Approximate values: calculated results with some random noise added.

The entry for Hf substituting for Y next to Ge substituting for Y (Hf_Y–Ge_Y) in cubic yttrium(III) oxide records the approximate HSE06 E_c − ε(-/2-) as about 0.49 eV.
Method: approximate HSE06; property: E_c − ε(0/-); structure: W vacancy in 2H-WS2 (P63/mmc); value: about 1.20 eV.
Property: E_c − ε(-/2-); system: a B vacancy next to C substituting for N (V_B–C_N) in zinc-blende boron nitride (remark: C_N–v_B can rearrange into a lower defect); approximate HSE06 value: 2.74 eV.
The approximate HSE06 functional places the E_c − ε(4+/2+) for an O vacancy next to an O vacancy (V_O–V_O) in bromellite (beryllia) (remark: v_O–v_O(+4) may not be converged) at 7.07 eV.
If approximate HSE06 is used for an Al vacancy next to B substituting for Al (V_Al–B_Al) in wurtzite aluminum nitride (remark: B_Al–v_Al can rearrange into a lower defect), the resulting E_c − ε(2-/3-) is about 2.7 eV.
Checked the approximate HSE06 E_c − ε(0/-) for Si on P's site in zinc-blende GaP (F-43m) and got 1.7 eV.
Our approximate HSE06 estimate of the E_c − ε(2-/3-) for W substituting for Hf next to C substituting for O (W_Hf–C_O) in baddeleyite-type hafnium dioxide (remark: C_O–W_Hf can rearrange into a lower defect) is 0.3 eV.
Entry for H at an interstitial site next to C substituting for O (H_i–C_O) in beta-gallia (C2/m): approximate HSE06 E_c − ε(3+/+) = 1.68 eV.
The approximate HSE06 prediction for the E_c − ε(0/2-) of F substituting for O next to Al substituting for Si (F_O–Al_Si) in zircon-type hafnium orthosilicate (remark: Al_Si–F_O(-2) has rearranged away from the named sites; the host may rearrange around Al_Si–F_O(-2)) is about 0.77 eV.
The approximate HSE06 data give the E_c − ε(0/2-) for Al on C's site next to As on C's site in C (Fd-3m) (remark: at or just beyond a band edge in HSE06) as about -0.44 eV.
We consider Si substituting for Sb next to Ga on the Sb site (Si_Sb–Ga_Sb) in gallium antimonide-I, for which the approximate HSE06 E_c − ε(-/2-) is 0.39 eV.
Question: For P substituting for Si next to B substituting for Si (P_Si–B_Si) in zircon-type hafnium orthosilicate, what is the E_c − ε(+/0) in approximate HSE06? Answer: 6.4 eV.
Entry for O on a lattice site next to Be on a lattice site (O_C–Be_C) in C (carbon) (Fd-3m): approximate HSE06 E_c − ε(+/0) = 4.61 eV.
The E_c − ε(+/0) that approximate HSE06 assigns to C on O's site next to C on O's site in HfO2 (Pca21) (remark: a level of C_O–C_O may be missing) is about 2.9 eV.
For a system consisting of H at an interstitial site next to Al substituting for La (H_i–Al_La) in hexagonal lanthanum(III) oxide, the approximate HSE06 E_c − ε(+/-) is 1.86 eV.
The predicted E_c − ε(2+/+) for H at an interstitial site next to C substituting for B (H_i–C_B) in c-boron nitride, using approximate HSE06, is 4.27 eV.
The value we adopt for the approximate HSE06 E_c − ε(3+/2+) of an O vacancy next to F substituting for O (V_O–F_O) in rhombohedral perovskite lanthanum aluminum oxide is 1.3 eV.
